1. P₂N₆H₁₀S (space group P2₁/c): ML-r2SCAN+rVV10 and r2SCAN strongest infrared line's intensity 2014 km/mol
2. BaMn₂(As₂O₇)₂ (space group P1̄): ML-r2SCAN+U and HSE06 strongest infrared line's intensity 2439 km/mol
3. K₄OI₂ (space group I4/mmm): ML-r2SCAN+rVV10 and r2SCAN strongest infrared line's intensity 590 km/mol
4. Al₇RhGeO₈ (space group F4̄3m): ML-r2SCAN meta-GGA strongest infrared line's intensity 7462 km/mol
5. AlNO₄ (space group P1̄): ML-r2SCAN+rVV10 and r2SCAN strongest infrared line's intensity 972 km/mol
6. Li2HgSiTeSe3 (space group P-1): ML-r2SCAN+rVV10 and r2SCAN strongest infrared line's intensity 446 km/mol
7. C25H30Cl2FeN6O8 (space group P1): ML-r2SCAN+rVV10 and r2SCAN strongest infrared line's intensity 2669 km/mol
8. SbO₂ (space group C2/m): ML-r2SCAN+rVV10 and r2SCAN strongest infrared line's intensity 675 km/mol
9. FrP₄N₇ (space group Pnma): ML-r2SCAN meta-GGA strongest infrared line's intensity 4368 km/mol
10. Sr₂Ti₇O₁₆ (space group R3̄): ML-r2SCAN meta-GGA strongest infrared line's intensity 8470 km/mol
11. K9MnTeAs3 (space group P4/nmm): ML-r2SCAN+rVV10 and HSE06 strongest infrared line's intensity 414 km/mol
12. Na₂CaCl₄ (space group I4/mmm): ML-r2SCAN+rVV10 and r2SCAN strongest infrared line's intensity 397 km/mol
13. ScMg₃Bi₃ (space group R3̄): ML-r2SCAN+rVV10 and r2SCAN strongest infrared line's intensity 1158 km/mol
14. SrSc2Mo3O14 (space group Pbcn): ML-r2SCAN meta-GGA strongest infrared line's intensity 3214 km/mol
15. Ba₂Ca₂P₂O (space group I4/mmm): ML-r2SCAN+rVV10 and r2SCAN strongest infrared line's intensity 2046 km/mol
16. CaMg7F16 (space group Imm2): ML-r2SCAN meta-GGA strongest infrared line's intensity 951 km/mol